Machine-learning estimates, not calculations

[surrogate HSE06] cubic BAs [F-43m], Si on As's site next to interstitial Li: pairing energy (Si_As′ + Li_i• -> (Si_As-Li_i)×, isolated defects minus complex) = 0.65 eV
[surrogate HSE06] monoclinic gallium sesquioxide, (P_Ga + Mo_Ga) complex (remark: shallow levels aren't counted): E(4+/3+) - E_VBM = 1.46 eV
[ML-predicted HSE06] wurtzite gallium mononitride [No. 186], (Cd_Ga + As_Ga) complex: pairing energy (As_Ga× + Cd_Ga′ -> (As_Ga-Cd_Ga)′, isolated defects minus complex) = 0.25 eV
[ML-HSE06] monoclinic zirconium(IV) oxide [No. 14], (F_i + Cl_i) complex (remark: shallow levels aren't counted): E(2+/+) - E_VBM = 0.61 eV
[ML-estimated r2SCAN] elemental rhodium (Rh) [No. 225], vacancy-mediated vanadium diffusion on the Rh sublattice, fcc: migration barrier = 1.64 eV
[surrogate HSE06] monoclinic hafnium(IV) oxide [No. 14], (Li_i + Li_Hf) complex (remark: shallow levels aren't counted): E(2+/+) - E_VBM = 0.33 eV
[estimated HSE06] α-aluminum(III) oxide [No. 167], (v_Al + Ta_Al) complex: pairing energy (neutral pair from neutral constituents, isolated defects minus complex) = 9.94 eV
[surrogate HSE06] wurtzite aluminium nitride [No. 186], (H_i + Fe_Al) complex: pairing energy (Fe_Al× + H_i′ -> (Fe_Al-H_i)′, isolated defects minus complex) = 0.58 eV
[estimated HSE06] 4H-carborundum [No. 186], (F_C + B_Si) complex: pairing energy (B_Si′ + F_C•• -> (B_Si-F_C)•, isolated defects minus complex) = 2.53 eV
[ML-HSE06] zinc telluride (ZnTe) [No. 216], migration of the Ge_Zn–v_Zn pair, zinc-blende, 2- charge state: migration barrier = 1.63 eV
[ML-HSE06] rutile SnO2 [P42/mnm], As on Sn's site next to N on O's site (remark: shallow levels aren't counted): E(3+/+) - E_VBM = 0.66 eV
[ML-HSE06] 2H-MoS2 [P63/mmc], P on Mo's site next to Zn on Mo's site: pairing energy (P_Mo′ + Zn_Mo′ -> (P_Mo-Zn_Mo)′′, isolated defects minus complex) = 0.2 eV
[ML-estimated HSE06] diamond cubic Si [Fd-3m], S on Si's site next to interstitial Co (remark: shallow levels aren't counted): E_CBM - E(+/0) = 0.13 eV
[ML-predicted HSE06] argutite (germanium(IV) oxide), (In_Ge + C_Ge) complex: pairing energy (C_Ge× + In_Ge′ -> (C_Ge-In_Ge)′, isolated defects minus complex) = 0.47 eV
[surrogate HSE06] ordered Hf0.5Zr0.5O2 [No. 7], (Ca_Hf + Be_Zr) complex, an ordered alloy: pairing energy (Be_Zr′ + Ca_Hf× -> (Be_Zr-Ca_Hf)′, isolated defects minus complex) = 1.61 eV
[surrogate HSE06] low quartz (silicon(IV) oxide), (K_i + Cr_i) complex: pairing energy (Cr_i• + K_i• -> (Cr_i-K_i)••, isolated defects minus complex) = -0.85 eV
[surrogate HSE06] bixbyite diindium trioxide, (O_i + Li_i) complex: pairing energy (Li_i• + O_i′′ -> (Li_i-O_i)′, isolated defects minus complex) = 1.27 eV
[surrogate HSE06] rhombohedral lanthanum aluminium oxide [No. 167], (Mg_Al + Be_La) complex (remark: shallow levels aren't counted): E(-/2-) - E_VBM = 0.98 eV
[estimated HSE06] CaF2 [Fm-3m], I on F's site next to Sn on Ca's site (remark: shallow levels aren't counted): E(2+/0) - E_VBM = 5.38 eV
[ML-estimated HSE06] cubic diamond (carbon), (Ni_i + Be_C) complex: pairing energy (Be_C′′ + Ni_i× -> (Be_C-Ni_i)′′, isolated defects minus complex) = 0.92 eV
[ML-estimated HSE06] hafnium(IV) silicate (HfSiO4) [No. 141], (Ta_Hf + P_Si) complex: pairing energy (P_Si• + Ta_Hf• -> (P_Si-Ta_Hf)••, isolated defects minus complex) = -0.27 eV
[surrogate HSE06] zinc-blende gallium(III) antimonide [No. 216], (O_Sb + Mn_Ga) complex: pairing energy (Mn_Ga′ + O_Sb• -> (Mn_Ga-O_Sb)×, isolated defects minus complex) = 0.78 eV
[ML-HSE06] anatase TiO2 [I41/amd], Nb on Ti's site next to interstitial Cr: pairing energy (Nb_Ti• + Cr_i•••• -> (Nb_Ti-Cr_i)•••••, isolated defects minus complex) = -0.25 eV
[ML-HSE06] bixbyite scandium sesquioxide, (Mg_Sc + C_Sc) complex: pairing energy (C_Sc• + Mg_Sc× -> (C_Sc-Mg_Sc)•, isolated defects minus complex) = 0.94 eV